- triclinic Si7SnO16 (P1), V(O)^{×} center, in the oxygen-rich limit: ML-r²SCAN defect formation energy without geometry optimisation 5.2 eV
- monoclinic Co3Zn2Ga3 (C2/m), V(Co)^{×} center, in the cobalt-rich limit: ML-r²SCAN defect formation energy without geometry optimisation 0.68 eV
- monoclinic BBi (P21/m), V(B)^{×} center, in the boron-rich limit: ML-r²SCAN defect formation energy without geometry optimisation 2.16 eV
- rhombohedral CaIrO3 (R-3c), V(Ca)^{×} center, in the calcium-rich limit: ML-r²SCAN defect formation energy without geometry optimisation 7.0 eV
- monoclinic Ga2Si2O7 (C2/m), V(Ga)^{×} center, in the gallium-rich limit: ML-r²SCAN defect formation energy without geometry optimisation 11.7 eV
- orthorhombic La4ZnGe3 (Pmma), V(Ge)^{×} center, in the germanium-rich limit: ML-r²SCAN defect formation energy without geometry optimisation 2.53 eV
- hexagonal Y13Co39Ag2Ge4B6 (P6/mmm), V(Co)^{×} center, in the cobalt-rich limit: ML-r²SCAN defect formation energy without geometry optimisation 1.05 eV
- CoGeAsO6 (C2/c), neutral Co vacancy, Co-rich: ML-r²SCAN defect formation energy without geometry optimisation 6.5 eV
- tetragonal Ba7In2Si7Bi15 (P4/mmm), V(Si)^{×} center, in the silicon-rich limit: ML-r²SCAN defect formation energy without geometry optimisation 0.70 eV
- monoclinic NdRu2O5 (P2/c), V(Ru)^{×} center, in the ruthenium-rich limit: ML-r²SCAN defect formation energy without geometry optimisation 3.82 eV
- orthorhombic YIrSn (Pnma), V(Sn)^{×} center, in the tin-rich limit: ML-r²SCAN defect formation energy without geometry optimisation 3.35 eV
- monoclinic Cs5TaPtO11 (C2/c), V(O)^{×} center, in the oxygen-rich limit: ML-r²SCAN defect formation energy without geometry optimisation 1.46 eV
- tetragonal Cr5Ag4Si4 (I4/m), V(Si)^{×} center, in the silicon-rich limit: ML-r²SCAN defect formation energy without geometry optimisation 2.16 eV
- monoclinic CdAl4O7 (C2/c), V(Al)^{×} center, in the aluminum-rich limit: ML-r²SCAN defect formation energy without geometry optimisation 14.2 eV
- orthorhombic Ba3CaSi2 (Ibam), V(Si)^{×} center, in the silicon-rich limit: ML-r²SCAN defect formation energy without geometry optimisation 2.37 eV
- tetragonal BaLa2N6 (I4/mmm), V(N)^{×} center, in the nitrogen-rich limit: ML-r²SCAN defect formation energy without geometry optimisation 1.43 eV
- monoclinic Sr2CuFeO3Se (P21/c), V(Cu)^{×} center, in the copper-rich limit: ML-r²SCAN defect formation energy without geometry optimisation 0.57 eV
- hexagonal LaSiGe (P63/mmc), V(La)^{×} center, in the lanthanum-rich limit: ML-r²SCAN defect formation energy without geometry optimisation 3.81 eV
- orthorhombic SrZn2MoN4 (P212121), V(Mo)^{×} center, in the molybdenum-rich limit: ML-r²SCAN defect formation energy without geometry optimisation 13.0 eV
- NiInGe (P4/nmm), neutral In vacancy, In-rich: ML-r²SCAN defect formation energy without geometry optimisation 1.72 eV
- monoclinic C4H20MnSb4Te2 (C2/c), V(C)^{×} center, in the carbon-rich limit: ML-r2SCAN+rVV10 defect formation energy without geometry optimisation 5.08 eV
- LuZnSbO (P4/nmm), neutral Sb vacancy, Sb-rich: ML-r²SCAN defect formation energy without geometry optimisation 1.89 eV
- rhombohedral Ge3As2Te3 (R3m), V(Ge)^{×} center, in the germanium-rich limit: ML-r²SCAN defect formation energy without geometry optimisation 0.63 eV
- tetragonal TlGaSb2 (I-42d), V(Ga)^{×} center, in the gallium-rich limit: ML-r2SCAN+rVV10 defect formation energy without geometry optimisation 2.33 eV
- tetragonal HfMnAl5 (P4/mmm), V(Al)^{×} center, in the aluminum-rich limit: ML-r²SCAN defect formation energy without geometry optimisation 1.60 eV
- monoclinic CoSc4S8 (C2/m), V(Sc)^{×} center, in the scandium-rich limit: ML-r²SCAN defect formation energy without geometry optimisation 8.9 eV
- tetragonal CuBe2InTe4 (I-42m), V(Cu)^{×} center, in the copper-rich limit: ML-r2SCAN+rVV10 defect formation energy without geometry optimisation 0.58 eV
- trigonal BaCaGa4O8 (P-31m), V(O)^{×} center, in the oxygen-rich limit: ML-r²SCAN defect formation energy without geometry optimisation 4.97 eV
- Hf7O11N2 (P1), neutral N vacancy, N-rich: ML-r2SCAN+rVV10 defect formation energy without geometry optimisation 5.7 eV
- triclinic Ti4ZnAs4W4O14 (P1), V(As)^{×} center, in the arsenic-rich limit: ML-r²SCAN defect formation energy without geometry optimisation 2.58 eV
- orthorhombic Pd2Si (Pnnm), V(Si)^{×} center, in the silicon-rich limit: ML-r²SCAN defect formation energy without geometry optimisation 2.00 eV
- cubic SnAg2In (Fm-3m), V(Ag)^{×} center, in the silver-rich limit: ML-r²SCAN defect formation energy without geometry optimisation 0.388 eV